Learned estimates of DFT results for possibly hypothetical materials (not calculations).

Crystal & Space group & Case & Method & Remark & Result \\
\hline
cubic FeRh (110) contact to cubic LiZnN (110) & - & - & ML-r²SCAN+rVV10 with HSE06 band edges & this method failed a lab check & n-type SBH 0.5 eV \\
VGaGe(010) surface & Cmcm, #63 & - & ML-RPBE & - & *CO adsorption energy ΔE from RPBE -0.7 eV \\
LiMg₂Mn₃O₈ & C2/m, #12 & - & ML-r²SCAN+U & - & valence-band hole effective mass 2.6 m₀ \\
Ti₄IrB₃C₂ & P3̄m1, #164 & - & ML-r²SCAN, quasi-harmonic to first order & - & mean linear thermal expansion coefficient at 300 K from r2SCAN 6 ppm/°C \\
LaYO3 & Pnma & (121) surface, from the bulk band edges & ML-HSE06 & - & VBM depth below vacuum 6.6 eV \\
CeAl₂P₂(111̄) surface & P2/m, #10 & - & ML-r²SCAN & - & E_vac − E_F 3.7 eV \\
copper-zirconium amorphous alloy (61 at.% Cu and 39 at.% Zr) & - & - & ML-r²SCAN & a learned potential made the glass; the modulus is about 15% above a fully relaxed glass's & tensile modulus 85 GPa \\
cubic Nb (110)/rhombohedral Sr₂NI (0001) junction & - & - & ML-r²SCAN+rVV10 & this method failed a lab check & work of separation 0.7 J/m2 \\
wurtzite-derived Mg₂PN₃ & - & N_P + P_N antisite pair, charge: 0 & ML-r²SCAN & - & antisite pair formation energy (nearby sites) 9.6 eV \\
CrAg₄Pt₂F₁₅ & P1̄, #2 & missing Cr atom (v(Cr)), in the growth that favours it most & ML-r²SCAN with HSE06 band edges & further charges may be stable & defect formation energy with E_F halfway between the VBM and CBM 2.0 eV \\
Sr₄Ti₁₁O₂₆ & P1, #1 & - & ML-r²SCANh & - & high-frequency relative permittivity 4.7 \\
O8H8N2Br2 & C2/m & - & ML-HSE06 & - & estimated E_g 5.0 eV \\
Ba5Au4P & P4/mmm & - & ML-r²SCAN & - & G-modulus 16 GPa \\
MgCoO₃ & I4/mmm, #139 & - & ML-r²SCAN+U & - & electron band mass 1.5 m₀ \\
Fe₄AuAl₅ & P4/mmm, #123 & Au_Fe + Fe_Au antisite pair, charge: 0 & ML-r²SCAN & - & antisite pair formation energy (nearby sites) 0.2 eV \\
tetragonal MnPt (001) contact to cubic Rb₂O (110), lattice match 2 & - & - & ML-r²SCAN+rVV10 with HSE06 band edges & this method failed a lab check & n-type SBH 0.7 eV \\